Machine-learning estimates, not calculations

## β-Ga2O3 (space group C2/m), O vacancy as a nearest neighbour of N at an interstitial site
surrogate HSE06 results
remark: shallow levels aren't counted
transition level for +1/-1 relative to the VBM: 3.59 eV